Surrogate-model predictions

estimated hybrid DFT (HSE06) run on C-type Y₂O₃, (Feᵢ + Coᵢ) complex (remark: shallow levels aren't counted) finished: transition level above valence band (+1/0) = 4.27 eV
ML-estimated hybrid DFT (HSE06) run on zinc-blende InP (F-43m, cubic), (V_In + Y_In) complex (remark: shallow levels aren't counted) finished: transition level above valence band (-1/-2) = 0.71 eV
ML-hybrid DFT (HSE06) run on θ-Al₂O₃, (Zn_Al + Ge_Al) complex (remark: shallow levels aren't counted) finished: transition level above valence band (+1/0) = 0.43 eV
surrogate hybrid DFT (HSE06) run on monoclinic HfO₂, (Crᵢ + Cᵢ) complex (remark: shallow levels aren't counted) finished: transition level above valence band (-2/-3) = 5.38 eV
ML-estimated hybrid DFT (HSE06) run on HfZrO4 (Pc), Al on Zr's site next to Re on Hf's site, an ordered alloy (remark: shallow levels aren't counted) finished: transition level above valence band (0/-1) = 3.93 eV
surrogate hybrid DFT (HSE06) run on wurtzite GaN (P6₃mc, hexagonal), (Na_Ga + C_Ga) complex (remark: shallow levels aren't counted) finished: transition level above valence band (+1/0) = 0.48 eV
ML-predicted hybrid DFT (HSE06) run on indium gallium zinc oxide (InGaZnO₄) (P2/m, monoclinic), (V_Zn + V_In) complex, an ordered alloy (remark: shallow levels aren't counted) finished: transition level above valence band (+1/0) = 1.12 eV
ML-estimated hybrid DFT (HSE06) run on zinc-blende CdTe (F-43m, cubic), (P_Te + Ag_Cd) complex (remark: shallow levels aren't counted) finished: transition level above valence band (-1/-2) = 0.59 eV
ML-estimated hybrid DFT (HSE06) run on zinc-blende GaAs, (Mn_Ga + Mg_Ga) complex (remark: shallow levels aren't counted) finished: transition level above valence band (0/-1) = 0.35 eV
ML-estimated hybrid DFT (HSE06) run on diamond-cubic Ge (Fd-3m), vacancy of Ge next to interstitial Na (remark: shallow levels aren't counted) finished: transition level above valence band (-1/-2) = 0.3 eV
ML-hybrid DFT (HSE06) run on diamond cubic Si, (Mnᵢ + Ag_Si) complex (remark: shallow levels aren't counted) finished: transition level above valence band (+1/0) = 0.33 eV
estimated hybrid DFT (HSE06) run on quartz (SiO₂) (P3₂21, trigonal), pair made of the vanadium interstitial and an Y atom occupying a Si lattice site (remark: shallow levels aren't counted) finished: transition level above valence band (0/-1) = 6.53 eV
surrogate hybrid DFT (HSE06) run on wurtzite AlN, (Nᵢ + As_N) complex (remark: shallow levels aren't counted) finished: transition level above valence band (+1/0) = 2.39 eV
ML-predicted hybrid DFT (HSE06) run on 4H-SiC (P6₃mc, hexagonal), (Sc_Si + H_C) complex (remark: shallow levels aren't counted) finished: transition level above valence band (+2/+1) = 0.06 eV
ML-predicted hybrid DFT (HSE06) run on β-Si₃N₄, (Li_Si + C_N) complex (remark: shallow levels aren't counted) finished: transition level above valence band (+2/+1) = 0.74 eV
ML-hybrid DFT (HSE06) run on beta-Ga₂O₃, (S_O + Ag_Ga) complex (remark: shallow levels aren't counted) finished: transition level above valence band (+4/+2) = 1.62 eV